Calculated results with some random noise added

Task: estimate the approximate HSE06 result for the carbon-germanium pair (C_O–Ge_Al) in alpha-aluminium oxide [R-3c] (remark: C_O–Ge_Al(+5) may not be converged; C_O–Ge_Al(+4) may not be converged; the host may rearrange around C_O–Ge_Al(+4)).
Answer: trap level E_t − E_v (5+/4+) 1.43 eV